ML estimates (not first-principles results):

## CaMoO4(001) (scheelite type) covered by W(110)
ML-r2SCAN+rVV10 results
remark: this method failed a lab check
metal–substrate work of adhesion W_a (not exceeding 2σ_metal): 1.59 J/m2

## Rh(111) on MoC(10−10) (tungsten carbide structure)
ML-r2SCAN+rVV10 results
remark: this method failed a lab check
metal–substrate work of adhesion W_a (not exceeding 2σ_metal): 5.3 J/m2